These calculated values have been blurred a little, so none is exact.

If approximate r2SCAN is used for P_Ge or P_Si at the Si0.5Ge0.5/Si(110) interface (1.19×10¹⁴ cm⁻²) (remark: the alloy is an ordered stand-in), the resulting energy relative to the main interface site (in place of Si, in the first atomic layer of Si) is about 0.04 eV.
Approximate r2SCAN energy relative to the main interface site (in place of Ge, in the third atomic layer of Si0.75Ge0.25) for substitutional Zn on Ge or Si sites at the Si/Si0.75Ge0.25(001) heterointerface (1.66×10¹⁴ cm⁻²) (remark: the alloy is an ordered stand-in): about 0.11 eV.
With exchange and correlation described by approximate HSE06, the energy relative to the main interface site (as an interstitial, in the interior of Ge) for Br_i at the Ge/Si(111) heterointerface (1.95×10¹⁴ cm⁻²) (remark: another sort of site lies lower) is 0.0 eV.
In this work, the energy relative to the main interface site (in place of Si, in the interior of Si0.75Ge0.25) for Sb_Ge or Sb_Si at the Si0.75Ge0.25/Si(110) interface (1.19×10¹⁴ cm⁻²) (remark: the alloy is an ordered stand-in) at the approximate r2SCAN level is about 0.02 eV.
When Mn in place of Ga or In at the interface of In0.5Ga0.5P on GaAs(001) (1.56×10¹⁴ per cm²) is treated with approximate r2SCAN, the energy relative to the main interface site (in place of In, in the first atomic layer of In0.5Ga0.5P) is about 0.16 eV.
Going by approximate r2SCAN, the energy relative to the main interface site (in place of Si, in the interior of Si0.5Ge0.5) for B_Ge or B_Si at the Si0.5Ge0.5/Ge(001) heterointerface (1.55×10¹⁴ cm⁻²) (remark: the alloy is an ordered stand-in) should be about 0.09 eV.
In the approximate HSE06 description of the B-for-Al or B-for-Ga substitution at the heterointerface of AlAs on (001)-oriented GaAs (1.56×10¹⁴ cm⁻²), the energy relative to the main interface site (in place of Al, in the interior of AlAs) is 0.2 eV.
Result for N in place of As at the interface of In0.5Al0.5As on In0.5Ga0.5As(001) (1.44×10¹⁴ per cm²), approximate r2SCAN level, energy relative to the main interface site (in place of As, in the interior of In0.5Ga0.5As): about 0.67 eV.
For Bi incorporated on the As sublattice at the In0.5Al0.5As-on-In0.5Ga0.5As(001) interface (1.44×10¹⁴ cm⁻²), we find the approximate HSE06 energy relative to the main interface site (in place of As, in the first atomic layer of In0.5Ga0.5As) to be about 0.10 eV.
Next is O in place of As at the interface of Al0.5Ga0.5As on GaAs(001) (1.56×10¹⁴ per cm²), where approximate HSE06 puts the energy relative to the main interface site (in place of As, in the interior of GaAs) at about 1.12 eV.
Property: energy relative to the main interface site (in place of Ge, in the first atomic layer of Si0.5Ge0.5); system: N_Ge or N_Si at the Si0.5Ge0.5/Si(111) interface (1.95×10¹⁴ cm⁻²) (remark: another sort of site lies lower; the alloy is an ordered stand-in); approximate HSE06 value: 0.0 eV.
What does approximate r2SCAN give for the energy relative to the main interface site (as an interstitial, in the interface) of Li as an interstitial at the interface of Si0.5Ge0.5 on Ge(001) (1.55×10¹⁴ per cm²) (remark: the alloy is an ordered stand-in)? 0.0 eV.
Here the energy relative to the main interface site (in place of Ga, in the interior of Al0.25Ga0.75As) for the Sc-for-Al or Sc-for-Ga substitution at the heterointerface of Al0.25Ga0.75As on (001)-oriented GaAs (1.56×10¹⁴ cm⁻²) is given by approximate r2SCAN as 0.02 eV.
